Surrogate-model predictions

## Fm-3m Ca(111) on P63/mmc Pm(0001)
ML-estimated r2SCAN+rVV10 results
work of separation: 1.3 J/m²